Properties predicted by machine learning for possibly hypothetical materials.

According to ML-r²SCAN, Pd2HfCa (I4/mmm) has an imaginary dielectric function ε2 (interband only) at 1 eV of 26.4.
According to ML-r²SCAN, NiFe6Ga (I4/mmm, no. 139) has an imaginary dielectric function ε2 (interband only) at 1 eV of 29.4.
At the ML-r²SCAN level, Ca4Mg3Al (P4/mmm) shows an imaginary dielectric function ε2 (interband only) at 1 eV of 10.9.
According to ML-r²SCAN, La2TmIn4Si3 (Pmma, no. 51) has an imaginary dielectric function ε2 (interband only) at 1 eV of 45.6.
At the ML-r²SCAN level, FeRh6Te (I4/mmm) shows an imaginary dielectric function ε2 (interband only) at 1 eV of 66.
At the ML-r²SCAN level, Ba2Zn6AsSb (Cm, no. 8) shows an imaginary dielectric function ε2 (interband only) at 1 eV of 22.1.
According to ML-r²SCAN, Ba2AuP (Cmcm, no. 63) has an imaginary dielectric function ε2 (interband only) at 1 eV of 5.32.
At the ML-r²SCAN level, V3Ga5Fe2Si21Ni12 (R-3m, no. 166) shows an imaginary dielectric function ε2 (interband only) at 1 eV of 25.1.
At the ML-r²SCAN level, CuB3W3Au2 (P2/c, no. 13) shows an imaginary dielectric function ε2 (interband only) at 1 eV of 45.4.
At the ML-r²SCAN level, InIrSi2 (Immm, no. 71) shows an imaginary dielectric function ε2 (interband only) at 1 eV of 20.0.
At the ML-r²SCAN level, HfMg2Sc3Co4 (Immm, no. 71) shows an imaginary dielectric function ε2 (interband only) at 1 eV of 31.4.
According to ML-r²SCAN, Mn2Al3Cr2Pd7 (C2, no. 5) has an imaginary dielectric function ε2 (interband only) at 1 eV of 36.9.
At the ML-r²SCAN+rVV10 level, La2RuTe (R-3m, no. 166) shows an imaginary dielectric function ε2 (interband only) at 1 eV of 11.2.
At the ML-r²SCAN level, FeCu4P2 (R-3m, no. 166) shows an imaginary dielectric function ε2 (interband only) at 1 eV of 26.6.
At the ML-r²SCAN level, FeAlPd (F-43m, no. 216) shows an imaginary dielectric function ε2 (interband only) at 1 eV of 28.1.
According to ML-r²SCAN, Mg3Ir5B2 (I222, no. 23) has an imaginary dielectric function ε2 (interband only) at 1 eV of 29.9.
According to ML-r²SCAN, Sc2Al3Co (R-3m, no. 166) has an imaginary dielectric function ε2 (interband only) at 1 eV of 35.3.
At the ML-r²SCAN level, Ba3Ga8Sn4SbPd18 (P63/mmc) shows an imaginary dielectric function ε2 (interband only) at 1 eV of 37.1.
According to ML-r²SCAN, Ti2Pd2Ag (P4/mbm, no. 127) has an imaginary dielectric function ε2 (interband only) at 1 eV of 35.9.
According to ML-r²SCAN, Ni21Ga2B20 (I4/mmm) has an imaginary dielectric function ε2 (interband only) at 1 eV of 31.6.
According to ML-r²SCAN, LiTi2NbGa2Sn2 (Cmmm, no. 65) has an imaginary dielectric function ε2 (interband only) at 1 eV of 30.1.
At the ML-r²SCAN level, Sc2TiO (R-3m, no. 166) shows an imaginary dielectric function ε2 (interband only) at 1 eV of 27.9.
At the ML-r²SCAN level, Sc2Ta2Co4NiW3 (I4/mcm, no. 140) shows an imaginary dielectric function ε2 (interband only) at 1 eV of 40.7.
According to ML-r²SCAN, MgRhPtSn (I-4m2, no. 119) has an imaginary dielectric function ε2 (interband only) at 1 eV of 16.4.